Surrogate-model predictions

formula	symmetry	system	theory	remark	result
ferroelectric orthorhombic hafnium oxide	-	Nb_Hf-C_O associate	ML-estimated HSE06	shallow levels aren't counted	E(-3/-4) - E_VBM 5.85 eV
tetragonal strontium titanate	I4/mcm	Si_Sr-B_Ti associate	ML-predicted HSE06	shallow levels aren't counted	E_CBM - E(+3/+1) 2.8 eV
4H-silicon carbide	-	As_Si-As_C associate	ML-predicted HSE06	-	binding energy of the complex (neutral pair from neutral constituents, > 0 is attractive) 0.47 eV
wurtzite GaN	P63mc	Ca on Ga's site next to Zr on Ga's site	surrogate HSE06	-	binding energy of the complex ((Ca_Ga-Zr_Ga) (q = 0) formed from Ca_Ga (q = -1) + Zr_Ga (q = +1), > 0 is attractive) 0.56 eV
rutile tin dioxide	-	Sn_i-Fe_i associate	ML-HSE06	-	binding energy of the complex ((Fe_i-Sn_i) (q = 0) formed from Fe_i (q = 0) + Sn_i (q = +2) + 2 e⁻, > 0 is attractive) 0.83 eV
zinc-blende gallium arsenide	-	In_Ga-As_Ga associate	surrogate HSE06	-	binding energy of the complex ((As_Ga-In_Ga) (q = 0) formed from As_Ga (q = 0) + In_Ga (q = 0), > 0 is attractive) 0.08 eV
α-quartz SiO2	P3221	Zn on Si's site next to interstitial H	ML-predicted HSE06	shallow levels aren't counted	E(+1/0) - E_VBM 0.74 eV
baddeleyite (zirconia)	-	Sc_Zr-Li_Zr associate	ML-HSE06	shallow levels aren't counted	E(-1/-2) - E_VBM 1.42 eV
wurtzite AlN	P63mc	C on Al's site next to W on Al's site	surrogate HSE06	-	binding energy of the complex ((C_Al-W_Al) (q = -1) formed from C_Al (q = -1) + W_Al (q = 0), > 0 is attractive) 1.71 eV
alpha-calcium fluoride	-	Na_Ca-K_Ca associate	ML-HSE06	shallow levels aren't counted	E(+1/0) - E_VBM 0.89 eV
monoclinic ordered Hf0.5Zr0.5O2	Pc	Mn_i-Cd_Zr associate, an ordered alloy	estimated HSE06	-	binding energy of the complex (neutral pair from neutral constituents, > 0 is attractive) 5.65 eV
diamond cubic Si	Fd-3m	Au on Si's site next to Au on Si's site	ML-estimated HSE06	shallow levels aren't counted	E_CBM - E(0/-1) 0.47 eV
hexagonal zinc oxide	P63mc	P interstitial migration, wurtzite, q=+1	ML-predicted r2SCAN	-	migration barrier 1.09 eV
rhombohedral yttrium oxyfluoride	R-3m	Te interstitial migration, rhombohedral, q=0	estimated HSE06	-	migration barrier 1.24 eV
beta-silicon nitride	P63/m	Na_i-Ca_Si associate	ML-predicted HSE06	shallow levels aren't counted	E(+1/0) - E_VBM 0.72 eV
germanium-I	-	F_Ge-As_Ge associate	surrogate HSE06	-	binding energy of the complex (Fermi energy at the conduction band edge, > 0 is attractive) 1.41 eV
zinc-blende Si0.5Ge0.5	-	F_i-Zn_Si associate, an ordered alloy	surrogate HSE06	shallow levels aren't counted	E_CBM - E(-1/-3) 0.01 eV
α-alumina	-	C_i-Ca_Al associate	ML-estimated HSE06	-	binding energy of the complex ((Ca_Al-C_i) (q = +1) formed from Ca_Al (q = -1) + C_i (q = +2), > 0 is attractive) 1.41 eV
zinc-blende CdTe	F-43m	I on Te's site next to Sn on Cd's site	ML-HSE06	-	binding energy of the complex ((I_Te-Sn_Cd) (q = +1) formed from I_Te (q = +1) + Sn_Cd (q = 0), > 0 is attractive) 0.41 eV
cubic BAs	F-43m	Nb on B's site next to interstitial Cl	ML-predicted HSE06	shallow levels aren't counted	E(+1/0) - E_VBM 1.09 eV
zircon-type hafnium silicate	-	Zr_Hf-Mo_Si associate	surrogate HSE06	shallow levels aren't counted	E(+1/0) - E_VBM 3.67 eV
2H-WS2	P63/mmc	Sn on W's site next to Sr on W's site	ML-predicted HSE06	shallow levels aren't counted	E(-2/-3) - E_VBM 1.37 eV
zinc-blende indium phosphide	-	Cd_In-Ba_In associate	ML-HSE06	-	binding energy of the complex ((Ba_In-Cd_In) (q = -2) formed from Ba_In (q = -1) + Cd_In (q = -1), > 0 is attractive) -0.21 eV
cubic gold	Fm-3m	I–vacancy pair moving on the Au sublattice, fcc	ML-predicted r2SCAN	-	migration barrier 0.9 eV
cubic scandium oxide	-	Cu_i-Zr_Sc associate	ML-HSE06	shallow levels aren't counted	E(+2/0) - E_VBM 4.57 eV
cubic magnesium oxide	Fm-3m	Te_O-Al_Mg associate	ML-predicted HSE06	-	binding energy of the complex (Fermi energy at the conduction band edge, > 0 is attractive) 0.57 eV
β-gallium oxide	-	Ag_Ga-Ag_Ga associate	surrogate HSE06	-	binding energy of the complex ((Ag_Ga-Ag_Ga) (q = -2) formed from Ag_Ga (q = -1) + Ag_Ga (q = -1), > 0 is attractive) 0.25 eV
2H-molybdenum disulfide	-	Hf_Mo-B_Mo associate	ML-predicted HSE06	-	binding energy of the complex (neutral pair from neutral constituents, > 0 is attractive) 0.82 eV